ML-HSE06 predicts that an oxygen interstitial in Cs2O6TiW (space group P2_1/c) (remark: further charges may be stable) has an ε(1+/0) − Ev of 1.38 eV.
an ML model of the study of a defect (r²SCAN, against HSE06's band edges, with one trapped carrier's self-interaction removed) gives an aluminum-on-zirconium substitution in O2Zr (space group Pca2_1) (remark: further charges may be stable) a ΔEf of the defect at midgap under optimal growth conditions for its formation of 1.07 eV.
ML-r²SCAN gives AsNb2Zr (space group Cmcm) a modulus of elasticity in shear of 80 GPa.
ML-HSE06 gives Co2GePt2Si (space group P4mm) a predicted Eg of 0.00 eV.